These notes report only estimates from a machine-learned model of what the named methods would give, not calculations or measurements. Some random noise has been added.

Using surrogate r2SCAN+rVV10, we find that the film-substrate work of separation (including relaxation, with the impurity remaining on the surface where it is more stable) for Nb(110) on TiO2-ended cubic perovskite-type BaTiO3(001) with 1.4e15 F atoms per square centimetre trapped beneath the film (remark: this method failed a lab check: a work of adhesion's change between two substrates) is 1.1 J/m².
Applied to the interface between Sc(0001) and B-ended aluminium diboride-type ZrB2(0001) containing Zr at a dose of 1.6e14 cm^-2 (remark: this method has passed no lab check, and failed one on pairs that react), surrogate r2SCAN+rVV10 gives the interfacial work of separation as 6.9 J/m².
In the surrogate HSE06 description of a single Al atom replacing Te as a nearest neighbour of the Ti adatom in monolayer MoTe2, the neutral complex binding energy is about 1.3 eV.
Going by surrogate r2SCAN+rVV10, the relaxed separation work for the Pt(001)-on-monoclinic tungsten trioxide-type WO3(010) interface carrying an amount of H equivalent to 0.50 ML (remark: this method failed a lab check: a work of adhesion's change between two substrates) should be about 0.4 J/m².
The interface segregation energy obtained with surrogate r2SCAN for the Fe_i defect at the interface that SiGe(110) forms with Pt2Si (remark: an idealized interface) is about -2.5 eV.
The overall cluster binding energy (all species neutral, positive when more stable than the fully separated parts) for a cluster of one Ga and three N substituted next to a vacancy in germanium, according to surrogate HSE06, is about 5.6 eV.
Turning to CaO(110) (rock salt structure) covered first with 9.3e14 O atoms per square centimetre and then with W(110) (remark: this method failed a lab check: a work of adhesion's change between two substrates), the surrogate r2SCAN+rVV10 interfacial work of separation (both surfaces relaxed, impurity retained by the one that binds it more strongly) amounts to about 1.59 J/m².
We consider a single Sn atom replacing Si with substitutional S on the Si site as its nearest neighbour in silicon, for which the surrogate HSE06 pair binding strength (energy by which the neutral pair lies below its separate neutral constituents) is 0.6 eV.
Entry for the nearest-neighbour pair of an empty Te lattice site and a single C adatom in monolayer MoTe2: surrogate HSE06 pair dissociation energy (energy needed to split the neutral pair into isolated neutral defects) = about 2.6 eV.
For the S_i defect located at the Si(110)/Pb boundary (remark: an idealized interface), the surrogate r2SCAN segregation energy (energy change on moving the dopant from inside the semiconductor to its most stable interface site) is -3.1 eV.
Next is the first-neighbour pair formed by the Zr_Si substitutional defect and Bi on a host lattice site in silicon, where surrogate HSE06 puts the complex binding energy (sum of the two neutral formation energies minus that of the neutral pair) at 2.1 eV.
